triclinic KNaYTaO$_5$ [No. 2] by ML-DFT (r2SCAN) (remark: without LO-TO splitting) -> highest-frequency Γ mode without LO–TO splitting 810 cm^-1
hexagonal CaCuSb [No. 194] by ML-r²SCAN+rVV10 (remark: without LO-TO splitting) -> highest-frequency Γ mode without LO–TO splitting 224 cm^-1
cubic ordered Li$_3$OI$_{0.25}$Cl$_{0.75}$ [No. 229] by ML-r²SCANh (remark: without LO-TO splitting) -> highest-frequency Γ mode without LO–TO splitting 621 cm^-1
Rb2LiAlH6 [R-3m] by ML-DFT (r2SCAN) (remark: without LO-TO splitting) -> highest-frequency Γ mode without LO–TO splitting 1498 cm^-1
tetragonal MnCoGe [No. 129] by ML-DFT (r2SCAN) (remark: without LO-TO splitting) -> highest-frequency Γ mode without LO–TO splitting 299 cm^-1
triclinic KBaSbS$_4$ [No. 2] by ML-r²SCAN+rVV10 (remark: without LO-TO splitting) -> highest-frequency Γ mode without LO–TO splitting 407 cm^-1
orthorhombic Ca$_2$PO$_3$Br [No. 62] by ML-DFT (r2SCAN) (remark: without LO-TO splitting) -> highest-frequency Γ mode without LO–TO splitting 1090 cm^-1
tetragonal SrNb$_2$O$_6$ [No. 136] by ML-r²SCAN+U (remark: without LO-TO splitting) -> highest-frequency Γ mode without LO–TO splitting 856 cm^-1
YSiBi3SeO7 [P1] by ML-DFT (r2SCAN) (remark: without LO-TO splitting) -> highest-frequency Γ mode without LO–TO splitting 890 cm^-1
monoclinic Cs$_3$Tm$_{11}$Te$_{18}$ [No. 12] by ML-r²SCAN+rVV10 (remark: without LO-TO splitting) -> highest-frequency Γ mode without LO–TO splitting 173 cm^-1
orthorhombic BaTeO$_4$ [No. 60] by ML-DFT (r2SCAN) (remark: without LO-TO splitting) -> highest-frequency Γ mode without LO–TO splitting 774 cm^-1
MgAl4Te7 [P1] by ML-HSEsol (remark: without LO-TO splitting) -> highest-frequency Γ mode without LO–TO splitting 362 cm^-1
tetragonal ordered Al$_{1.75}$In$_{0.25}$SiO$_5$ [No. 139] by ML-DFT (r2SCAN) (remark: without LO-TO splitting) -> highest-frequency Γ mode without LO–TO splitting 1119 cm^-1
rhombohedral La$_7$S$_{10}$ [No. 155] by ML-DFT (r2SCAN) (remark: without LO-TO splitting) -> highest-frequency Γ mode without LO–TO splitting 292 cm^-1
monoclinic TiNbO$_4$ [No. 12] by ML-r²SCAN+U (remark: without LO-TO splitting) -> highest-frequency Γ mode without LO–TO splitting 839 cm^-1
monoclinic FeGa$_2$Se$_2$S$_2$ [No. 5] by ML-DFT (r2SCAN) (remark: without LO-TO splitting) -> highest-frequency Γ mode without LO–TO splitting 335 cm^-1
hexagonal WRu$_3$ [No. 194] by ML-DFT (r2SCAN) (remark: without LO-TO splitting) -> highest-frequency Γ mode without LO–TO splitting 236 cm^-1
rhombohedral GaCr$_3$TaTe$_8$ [No. 160] by ML-r²SCAN+rVV10 (remark: without LO-TO splitting) -> highest-frequency Γ mode without LO–TO splitting 251 cm^-1
orthorhombic CeVO$_4$F [No. 62] by ML-r²SCAN+U (remark: without LO-TO splitting) -> highest-frequency Γ mode without LO–TO splitting 966 cm^-1
triclinic CsSc$_2$BiO$_5$ [No. 1] by ML-r²SCAN+U (remark: without LO-TO splitting) -> highest-frequency Γ mode without LO–TO splitting 676 cm^-1
tetragonal SrPb$_4$Se$_5$ [No. 123] by ML-r²SCAN+rVV10 (remark: without LO-TO splitting) -> highest-frequency Γ mode without LO–TO splitting 156 cm^-1
tetragonal Zn$_2$SiTe$_4$ [No. 121] by ML-DFT (r2SCAN) (remark: without LO-TO splitting) -> highest-frequency Γ mode without LO–TO splitting 349 cm^-1
rhombohedral LiLaTe$_2$ [No. 166] by ML-DFT (r2SCAN) (remark: without LO-TO splitting) -> highest-frequency Γ mode without LO–TO splitting 204 cm^-1
CaMgZr2N4 [Cmcm] by ML-DFT (r2SCAN) (remark: without LO-TO splitting) -> highest-frequency Γ mode without LO–TO splitting 776 cm^-1
orthorhombic Pd$_7$IrO$_{16}$ [No. 71] by ML-DFT (r2SCAN) (remark: without LO-TO splitting) -> highest-frequency Γ mode without LO–TO splitting 687 cm^-1
orthorhombic Ca$_3$Al$_2$As$_4$ [No. 58] by ML-DFT (r2SCAN) (remark: without LO-TO splitting) -> highest-frequency Γ mode without LO–TO splitting 366 cm^-1
tetragonal Ti$_4$Mn$_9$Tl$_2$O$_{24}$ [No. 123] by ML-r²SCAN+U (remark: without LO-TO splitting) -> highest-frequency Γ mode without LO–TO splitting 776 cm^-1
monoclinic ordered Sr$_{0.75}$Ca$_{0.25}$B$_2$O$_4$ [No. 3] by ML-DFT (r2SCAN) (remark: without LO-TO splitting) -> highest-frequency Γ mode without LO–TO splitting 1551 cm^-1
monoclinic Mn$_2$CrGeMo$_2$O$_{12}$ [No. 12] by ML-r²SCAN+U (remark: without LO-TO splitting) -> highest-frequency Γ mode without LO–TO splitting 878 cm^-1
orthorhombic RbPa(PO$_4$)$_2$ [No. 36] by ML-DFT (r2SCAN) (remark: without LO-TO splitting) -> highest-frequency Γ mode without LO–TO splitting 1226 cm^-1
orthorhombic Cs$_2$Hg$_3$Te$_4$ [No. 72] by ML-r²SCAN+rVV10 (remark: without LO-TO splitting) -> highest-frequency Γ mode without LO–TO splitting 176 cm^-1
monoclinic Sr(BrS$_3$)$_2$·H$_2$S [No. 14] by ML-r²SCAN0 (remark: without LO-TO splitting) -> highest-frequency Γ mode without LO–TO splitting 2342 cm^-1